# A fitted model's guesses for materials that may not exist

Compound	Space group	Functional	Spectral reflectance R(λ) at 550 nm [%]
Sc4PdAl3	P4/mmm	ML-r2SCAN	57